These calculated values have been blurred a little, so none is exact

compound	space group	case	theory	result
beta-Ga2O3	-	single Zr atom replacing Ga next to N at a site normally held by O	approximate HSE06	transition level above valence band (+1/0) 1.55 eV
4H-SiC	-	Sc replacing a Si atom next to a vacancy on the C site	approximate HSE06	location of ε(+1/0) above the valence band edge 1.44 eV
monoclinic ZrO2	P21/c	Ca on Zr's site next to Y on Zr's site	approximate HSE06	complex binding energy, Ca_Zr(-2) + Y_Zr(-1) → Ca_Zr–Y_Zr(-3) -0.2 eV